# Properties predicted by machine learning for possibly hypothetical materials

ML-DD-RSH-CAM run on CaLa2O4 [C2/c], V_O defect (remark: further charges may be stable) finished: transition level above valence band (+1/0) = 5.06 eV
ML-DD-RSH-CAM run on K3P7 [P212121], P vacancy (remark: further charges may be stable) finished: transition level above valence band (+1/0) = 1.60 eV
ML-HSE06 run on BIBO [P21/c], Cl_O defect (remark: further charges may be stable) finished: transition level above valence band (+1/0) = 4.12 eV
ML-HSE06 run on magnesium molybdate [C2/m], Br_O defect (remark: further charges may be stable) finished: transition level above valence band (+1/0) = 3.32 eV
ML-r²SCAN with HSE06 band edges run on SrCu2GeS4 [P3221], Mo_Ge defect (remark: further charges may be stable) finished: transition level above valence band (+1/0) = 0.98 eV
ML-r²SCAN with HSE06 band edges run on BaCu14O8 [C2/c], Ba_Cu defect (remark: further charges may be stable) finished: transition level above valence band (+1/0) = 1.87 eV
ML-r²SCAN with HSE06 band edges run on monoclinic monocalcium gallate, Pr_Ca defect (remark: further charges may be stable; 4f levels left out) finished: transition level above valence band (+1/0) = 4.87 eV
ML-HSE06 run on YFeO3 [P63cm], interstitial O (remark: further charges may be stable) finished: transition level above valence band (+1/0) = 0.69 eV
ML-r²SCAN+rVV10 with HSE06 band edges run on MgCdGe2As4 [I-4], Pr_Cd defect (remark: further charges may be stable; 4f levels left out) finished: transition level above valence band (+1/0) = 1.06 eV
ML-HSE06 run on Li3Zn2SbO6 [C2/m], Dy_Zn defect (remark: further charges may be stable; 4f levels left out) finished: transition level above valence band (+1/0) = 4.33 eV
ML-DD-RSH-CAM run on Ti5Cd5Si3O21 [Cc], Cl_O defect (remark: further charges may be stable) finished: transition level above valence band (+1/0) = 4.45 eV
ML-HSE06 run on disodium peroxide [P-62m], Cl_O defect (remark: further charges may be stable) finished: transition level above valence band (+1/0) = 0.85 eV
ML-HSE06 run on ZnZrSiO5 [C2/c], V_O defect (remark: further charges may be stable) finished: transition level above valence band (+1/0) = 4.27 eV
ML-HSE06 run on YAl2In3N6 [Imm2], C_N defect (remark: further charges may be stable) finished: transition level above valence band (+1/0) = 0.43 eV
ML-HSE06 run on In7AlP8 [F-43m], interstitial In (remark: further charges may be stable) finished: transition level above valence band (+1/0) = 1.70 eV
ML-r²SCAN with HSE06 band edges run on K3ReO4 [I-42m], Re_i defect (remark: further charges may be stable) finished: transition level above valence band (+1/0) = 1.63 eV